Surrogate-model predictions for materials that may not exist (not first-principles results):

When the (031) surface of ZrMoAl [Imma] is calculated with ML-DFT-r2SCAN, the adsorption energy of O by r2SCAN is -2.83 eV.